Estimates, from a fitted model

Each compound, then its ML-estimated forbidden gap [electron volts]
As1.9O5V0.1: 3.5
NaS0.98O0.02: 2.1
Ca3Sc0.05Al0.95N3: 2.7
ErMn3S4: 1.9
Zr0.85Ti0.15S3: 1.7
MgH2SeO4: 5.4
K2ZnSn3Se8 (P212121, orthorhombic): 2.0
SmAgTe2 (Fm-3m, cubic): 1.1
KAlSe4: 2.3
Bi1.37Al0.63Se3: 0.8
MgTlSb: 0.26
BeSiP2 (I-42d): 2.0
Mg2SnSe4: 1.8
Ni2Pt3O8: 1.8
Sr2NdNbO6: 3.9
CaCl0.1I1.9: 5.9
Zn2HgS3: 2.1
Ce0.97Gd0.03O2 (Fm-3m, cubic): 3.2
Cu3AsSe3.8O0.2: 0.64
BVBa4O8: 3.0
ZnGa2Te3.8O0.2: 1.5
Bi0.25Sb0.75Te0.43S0.56Se0.01: 0.41
Tl2ReCl6: 2.1
K(SbSe2)2: 1.3